Compound; Symmetry; Case; Method; Remark; Trap level E_t − E_v (+/0) [eV]
In7AlP8; F-43m; interstitial P; ML-r2SCAN+rVV10 with HSE06 band edges; further charges may be stable; 0.80
potassium metaphosphate; #47; interstitial oxygen; ML-HSE; further charges may be stable; 1.26
ordered Mg0.5Hg0.5Se; #115; fluorine-for-selenium substitution; ML-HSE; further charges may be stable; 1.43
Ga2CuAgSe4; #82; gallium monovacancy; ML-HSE; further charges may be stable; 0.20
BiY3O3; #12; fluorine-for-oxygen substitution; ML-HSE; further charges may be stable; 0.27
AlSnCuTe3; #8; tin-on-copper antisite; ML-HSE; further charges may be stable; 0.84
zinc orthostannate; #74; antimony-for-tin substitution; ML-r2SCAN with HSE06 band edges; further charges may be stable; 2.81
HgTl2SiS4; #9; chlorine-for-sulfur substitution; ML-HSE; further charges may be stable; 1.93
Zn3TeS2; #9; interstitial tellurium; ML-HSE; further charges may be stable; 0.72
ZnCdSi2P4; #82; thulium-for-cadmium substitution; ML-r2SCAN with HSE06 band edges; "further charges may be stable; 4f levels left out"; 1.95
AlAgK2As2; #72; silver monovacancy; ML-HSE; further charges may be stable; 0.01
Sr5As2OS; #123; oxygen monovacancy; ML-DD-RSH-CAM; further charges may be stable; 1.81